Estimates, from a fitted model

# ML-estimated band-gap energy [electron volts]; ML-estimated heat conductivity [W/(m K)]
Zr₆H₂O₁₃: 5.08, 3.25
CdEu₂O₄: 3.40, 3.96
BrFe₂LaO₄: 1.88, 4.18
NaSmTe₁.₄Se₀.₆: 2.04, 1.42
cesium selenide (space group Fm3̄m, #225): 3.14, 0.83
Cd0.525Ga2.1Ag0.2Hg0.225Te4: 1.15, 0.94
Fe₂Mo₂.₈₂W₀.₁₈O₈: 1.00, 4.46
FeNaRb₂Cl₆: 2.20, 1.20
SrK₂SiSe₅: 2.74, 0.63
Mg₂La₂Te₂S₃: 2.52, 1.43
Sr₁₀Ge₁₆B₆O₅₁: 5.27, 1.98
BaCaNiV₂O₈: 2.24, 2.57
Ca9La4Ti2Te3O28: 3.56, 1.56
Tl₄LaAs₃Se₇: 1.22, 0.364
Zn3AsN: 0.83, 3.43
SBr2: 2.56, 1.50